Surrogate-model predictions

MgO in Fm3̄m, cubic, interstitial Sn diffusion, rock-salt, neutral / ML-predicted DFT (r2SCAN) / migration barrier 0.62 eV
diamond cubic Si, complex of S at a substitutional site and interstitial vanadium / ML-estimated hybrid DFT (HSE06) / E_bind (S_Si⁰ + vanadiumᵢ⁰ → (S_Si–vanadiumᵢ)⁰, energy cost of separating the pair) 1.65 eV
GaP in F4̄3m, cubic, interstitial C diffusion, zinc-blende, -1 charge state / surrogate DFT (r2SCAN) / migration barrier 0.92 eV
wurtzite AlN in P63mc, Mo on Al's site next to Sb on Al's site / ML-predicted hybrid DFT (HSE06) / E_bind (Fermi level at the conduction band minimum, energy cost of separating the pair) 0.69 eV
monoclinic ZrO₂, complex of a Zn atom occupying a Zr lattice site and interstitial vanadium / surrogate hybrid DFT (HSE06) (remark: shallow levels aren't counted) / (1−/2−) defect level above the top of the valence band 4.6 eV
4H-SiC, Zn_Si–Fᵢ / ML-hybrid DFT (HSE06) / E_bind (Fermi level at the valence band maximum, energy cost of separating the pair) 1.08 eV
hexagonal GaN, Ni_Ga–Cuᵢ / ML-hybrid DFT (HSE06) / E_bind (Ni_Ga¹⁻ + Cuᵢ¹⁺ → (Ni_Ga–Cuᵢ)⁰, energy cost of separating the pair) 0.98 eV
hexagonal GeO₂, Al_Ge–Mn_Ge / ML-estimated hybrid DFT (HSE06) / E_bind (Al_Ge¹⁻ + Mn_Ge¹⁻ → (Al_Ge–Mn_Ge)²⁻, energy cost of separating the pair) -0.74 eV